Estimated by a model fitted to DFT

{"compound": "WSe2", "system": "interstitial Ge [+2], bulk 2H", "method": "ML-estimated r2SCAN", "long-range migration barrier [eV]": 1.39}
{"compound": "SiC", "space_group": "P63mc", "system": "interstitial Ru atom, q = +4, 4H", "method": "ML-predicted HSE06", "migration barrier [eV]": 3.03}